Estimates, from a fitted model

Cl4SeW has an ML-estimated bandgap of 2.07 electronvolts at room temperature.
Sm1.84Co0.16Te3 has an ML-estimated bandgap of 0.55 electronvolts at room temperature.
Sc0.85Rh0.15PO4 has an ML-estimated bandgap of 3.13 electronvolts at room temperature.
KLaV0.03Ti0.97O4 has an ML-estimated bandgap of 4.35 electronvolts at room temperature.
Ge0.6Te0.2Pb0.4Se0.8 has an ML-estimated bandgap of 1.05 electronvolts at room temperature.
PrYbSe2.88S0.12 has an ML-estimated bandgap of 1.47 electronvolts at room temperature.
Bi1.2Ba2.538Sr0.162TaO7.35 has an ML-estimated bandgap of 4.16 electronvolts at room temperature.
Hf2La2Se2O5 has an ML-estimated bandgap of 2.87 electronvolts at room temperature.